formula, symmetry, case, method, remark, result
(101) C16H20N2OS surface, "P-1, #2", from the bulk band edges, ML-r2SCAN meta-GGA, -, ionization energy 5.35 eV
(010) SrBi2B4O10 surface, "P-1, #2", from the bulk band edges, ML-r2SCAN meta-GGA, -, ionization energy 6.11 eV
ML InSe on a graphite electrode, -, -, ML-r²SCAN+rVV10 with HSE06 band edges, this method failed a lab check, electron barrier 0.45 eV
CaTiO3, "R-3, #148", N replacing O, ML-r²SCAN with HSE06 band edges, further charges may be stable, transition level above valence band (0/-1) 2.14 eV
LaAl0.75Sc0.25O3/PbZr0.25Ge0.75O3 on SrSn0.75Ti0.25O3(001), -, -, an ML model of a dielectric-dependent hybrid + SOC, this method failed a lab check, hole barrier from the first layer into the second -0.78 eV
ScPd6Cu, "Fm-3m, #225", -, ML-r2SCAN meta-GGA, -, plasma frequency 4.81 eV
In3Bi2PH15, "C2/m, #12", -, ML-r²SCAN+rVV10, -, formation energy 0.09 eV/atom
SiAs2S5, "C2, #5", -, ML-r²SCAN+rVV10, -, mean electron effective mass 0.79 m_e
La8CoRuRh2, "P-42m, #111", -, ML-r2SCAN meta-GGA, -, phonon-limited resistivity at 300 K 99 μΩ cm
SrZn3CdFe3Sn2, "C2/m, #12", -, ML-r2SCAN meta-GGA, without LO-TO splitting, highest zone-center phonon frequency 252 cm-1
Co2Si/Ge(100) interface, -, -, ML-r²SCAN with HSE06 band edges, this method failed a lab check, electron barrier 0.59 eV
Sm2PtCu, "P21/m, #11", -, ML-r2SCAN meta-GGA, -, shear modulus 23.0 GPa
30.7Al2O3-35.3HfO2-34SiO2 glass (mol%), -, -, ML-r²SCAN+rVV10, a learned potential made the glass, Young's modulus 121 GPa
GdB2/diamond(110) interface, -, -, ML-r²SCAN with HSE06 band edges, this method failed a lab check; 4f levels left out, electron barrier 4.16 eV
(01-3) KBaP3O9·3H2O surface, "P-1, #2", from the bulk band edges, ML-r2SCAN meta-GGA, -, ionization energy 7.44 eV
(100) RuAsSe surface, "P21, #4", -, ML-r²SCAN+rVV10, -, ionization energy 5.30 eV